A fitted model's guesses for possibly hypothetical materials.

ML-r²SCAN with HSE06 band edges predicts that the Sn_In defect in InGaO3 (#148) (at the allowed chemical potentials that minimize its formation energy) (remark: further charges may be stable) has a formation energy with Fermi level at valence band top (charge +1) of -3.1 eV.
ML-r²SCAN with HSE06 band edges predicts that the Si_Al defect in Pb2Al2O5 (#46) (at the allowed chemical potentials that minimize its formation energy) (remark: further charges may be stable) has a formation energy with Fermi level at valence band top (charge +1) of -1.2 eV.
ML-r²SCAN with HSE06 band edges predicts that F on Se's site in Cu2ZnSiSe2S2 (C2) (in the growth that favours it most) (remark: further charges may be stable) has a formation energy with Fermi level at valence band top (charge +1) of 0.7 eV.
ML-r²SCAN with HSE06 band edges predicts that the O_i defect in yttrium orthovanadate (#141) (at the allowed chemical potentials that minimize its formation energy) (remark: further charges may be stable) has a formation energy with Fermi level at valence band top (charge +1) of 1.4 eV.
ML-r²SCAN+rVV10 with HSE06 band edges gives the Ho_Th defect in beta-thorium(IV) chloride (at the allowed chemical potentials that minimize its formation energy) (remark: further charges may be stable) a formation energy with Fermi level at valence band top (charge +1) of 1.1 eV.
ML-r²SCAN with HSE06 band edges gives the Cl_F defect in aluminium fluoride (#167) (at the allowed chemical potentials that minimize its formation energy) (remark: further charges may be stable) a formation energy with Fermi level at valence band top (charge +1) of -1.3 eV.
ML-r²SCAN with HSE06 band edges gives interstitial O in Ta6Mn15Nb4S16O24 (P21/m) (in the growth that favours it most) (remark: further charges may be stable) a formation energy with Fermi level at valence band top (charge +1) of 1.7 eV.
ML-r²SCAN with HSE06 band edges gives W on Nb's site in TlNbO4 (C2/c) (in the growth that favours it most) (remark: further charges may be stable) a formation energy with Fermi level at valence band top (charge +1) of -2.7 eV.